A fitted model's guesses:

ML-r²SCAN with HSE06 band edges predicts that a Hg self-interstitial (Hg$_{\mathrm{i}}$) in HgIr$_2$S$_4$ (space group Fd-3m, #227) (in the growth that favours it most) (remark: further charges may be stable) has a formation energy with Fermi level in mid gap of 2.95 eV.
ML-r²SCAN+rVV10 predicts that melt-quenched amorphous Se-W (6 at.% W, balance Se) (remark: a learned potential made the glass) has a formation energy of 0.01 eV/atom.
ML-r²SCAN+rVV10 predicts that the NaLiZn$_4$Sb$_2$O$_2$(2-15) surface (space group P1, #1) has a surface energy of 0.59 J/m2.
ML-r2SCAN predicts that melt-quenched amorphous lanthanum tungsten oxide (La$_{0.58}$W$_{0.42}$O$_{2.13}$) (remark: a learned potential made the glass) has a static dielectric constant of 17.2.
ML-r²SCAN+rVV10 predicts that melt-quenched amorphous Ge-Se-Te-Ga (28 at.% Se, 20 at.% Te and 18 at.% Ga, balance Ge) (remark: a learned potential made the glass) has a density of 5.10 g/cm³.
ML-r2SCAN gives LaHfF7 (space group P21/c) a static dielectric constant of 7.8.
ML-r²SCAN+rVV10 predicts that Li$_7$BiS$_2$ (space group I4$_1$/amd, #141) (remark: without LO-TO splitting) has a highest zone-center phonon of 464 cm-1.
ML-HSE06+SOC gives the Mg$_{0.4375}$Hg$_{0.5625}$S/In$_{0.375}$Al$_{0.625}$As$_{0.6875}$P$_{0.3125}$ interface grown on InP(001) (remark: this method failed a lab check) a hole barrier from the first layer into the second of -0.86 eV.
ML-r²SCAN+rVV10 predicts that the anti-CdI2-type Ta$_2$C(01−11)/CuPd(110) interface (remark: this method failed a lab check) has a work of separation of 3.81 J/m².
ML-r²SCAN with HSE06's shift gives amorphous Si74Zr14Al7Y5 oxynitride with 24% N (remark: a learned potential made the glass; this method failed a lab check) an estimated Tauc gap of 4.40 eV.
ML-r²SCAN+rVV10 predicts that Cu(100) with a PbS(110) overlayer, coincidence cell 4 (remark: this method failed a lab check) has a work of separation of 1.47 J/m².
ML-r2SCAN gives ScMgTeGa$_2$ (space group P-62m, #189) a plasma frequency of 3.65 eV.